* Bi in Ta at 600 K: ML-r²SCAN grain-boundary segregation free energy ΔG_seg -0.74 eV
* tellurium in aluminum at 700 K: ML-r²SCAN grain-boundary segregation free energy ΔG_seg -1.08 eV
* cadmium in iridium at 650 K: ML-r²SCAN grain-boundary segregation free energy ΔG_seg -0.81 eV
* phosphorus in aluminum at 700 K: ML-r²SCAN grain-boundary segregation free energy ΔG_seg -0.57 eV
* selenium in copper at 900 K: ML-r²SCAN grain-boundary segregation free energy ΔG_seg -0.78 eV
* phosphorus in nickel at 650 K: ML-r²SCAN grain-boundary segregation free energy ΔG_seg -1.03 eV
* gold in copper at 550 K: ML-r²SCAN grain-boundary segregation free energy ΔG_seg -0.33 eV
* phosphorus in copper at 550 K: ML-r²SCAN grain-boundary segregation free energy ΔG_seg -0.87 eV
* Ni in Ru at 550 K: ML-r²SCAN grain-boundary segregation free energy ΔG_seg -0.38 eV
* Ru in Ti at 750 K: ML-r²SCAN grain-boundary segregation free energy ΔG_seg -0.53 eV
* Sn solute in hcp Co at 900 K: ML-r²SCAN grain-boundary segregation free energy ΔG_seg -0.55 eV
* lanthanum in aluminum at 850 K: ML-r²SCAN grain-boundary segregation free energy ΔG_seg -1.79 eV